ML-r2SCAN+rVV10 shifted to the HSE06 gap gives C3H10BrN3S (P-1) a direct absorption at 589 nm of 0 per μm.

ML-r2SCAN+rVV10 shifted to the HSE06 gap predicts that C13H12ClN3O3S (P-1) has a direct absorption at 589 nm of 0 per μm.

ML-r2SCAN shifted to the HSE06 gap gives CaHfV2O8 (P-3m1) a direct absorption at 589 nm of 0 per μm.

ML-r2SCAN shifted to the HSE06 gap gives ordered PtSe0.25S0.75 (P2) a direct absorption at 589 nm of 4 per μm.

ML-r2SCAN+rVV10 shifted to the HSE06 gap gives SnHVO4 (P21/c) a direct absorption at 589 nm of 0 per μm.

ML-r2SCAN shifted to the HSE06 gap predicts that Sr2PtO8H8 (P21/c) has a direct absorption at 589 nm of 0 per μm.

ML-r2SCAN+rVV10 shifted to the HSE06 gap gives Cu2RbCl3 (P63/mmc) a direct absorption at 589 nm of 0 per μm.

ML-r2SCAN+rVV10 shifted to the HSE06 gap gives RbYGeCl6 (P312) a direct absorption at 589 nm of 0 per μm.

ML-r2SCAN shifted to the HSE06 gap + SOC gives SrPbCs2F6 (Fm-3m) a direct absorption at 589 nm of 0 per μm.

ML-r2SCAN shifted to the HSE06 gap predicts that GaHgCsF6 (P312) has a direct absorption at 589 nm of 0 per μm.

ML-r2SCAN shifted to the HSE06 gap gives BaLuBiTeRuO5 (P-1) a direct absorption at 589 nm of 4 per μm.

ML-r2SCAN shifted to the HSE06 gap + SOC predicts that Cu2TeCl6 (R-3) has a direct absorption at 589 nm of 0 per μm.

ML-r2SCAN shifted to the HSE06 gap gives MgSb2O6 (C2/c) a direct absorption at 589 nm of 0 per μm.

ML-r2SCAN+rVV10 shifted to the HSE06 gap predicts that PdAgCsO2 (P-1) has a direct absorption at 589 nm of 0 per μm.

ML-r2SCAN+rVV10 shifted to the HSE06 gap gives Rb2GeOTeCr (C2/m) a direct absorption at 589 nm of 8 per μm.

ML-r2SCAN+rVV10 shifted to the HSE06 gap gives ThAuRbS3 (Cmcm) a direct absorption at 589 nm of 0 per μm.

ML-r2SCAN+rVV10 shifted to the HSE06 gap gives C3H6N2S4 (P21/c) a direct absorption at 589 nm of 0 per μm.

ML-r2SCAN+rVV10 shifted to the HSE06 gap predicts that B21H14N4 (P-1) has a direct absorption at 589 nm of 0 per μm.

ML-r2SCAN+rVV10 shifted to the HSE06 gap predicts that C12H13NO6 (P-1) has a direct absorption at 589 nm of 0 per μm.

ML-r2SCAN+rVV10 shifted to the HSE06 gap gives PbTiCl6 (C2/c) a direct absorption at 589 nm of 0 per μm.

ML-r2SCAN shifted to the HSE06 gap predicts that Na3IF7 (Cm) has a direct absorption at 589 nm of 0 per μm.

ML-r2SCAN+rVV10 shifted to the HSE06 gap gives C15H17TiN5O (P21) a direct absorption at 589 nm of 0 per μm.

ML-r2SCAN+rVV10 shifted to the HSE06 gap predicts that Ba9As4Se15 (R3m) has a direct absorption at 589 nm of 0 per μm.

ML-r2SCAN+rVV10 shifted to the HSE06 gap predicts that C6H6CuIN2O (P21/c) has a direct absorption at 589 nm of 0 per μm.